| Compound | Symmetry | System | Method | Remark | Result |
|---|---|---|---|---|---|
| Bi2Se3 | Pccn | interstitial selenium, in the growth that favours it most | ML-r2SCAN with HSE06 band edges | further charges may be stable | defect formation energy at mid-gap 1.03 eV |
| Ta4CSb(111) surface | C2/m | - | an ML model of the study of adsorption in HSE06+D4 (starting from r2SCAN's structures) | - | adsorption energy ΔE_H calculated with HSE06+D4 -1.19 eV |
| K3RbLi4Ti2Te8 | P42/mcm | - | ML-r2SCAN | - | bulk modulus 17.8 GPa |
| ordered InSb0.5As0.5(102) surface | I-42d | - | ML-r2SCAN+rVV10 | - | surface energy 0.60 J m-2 |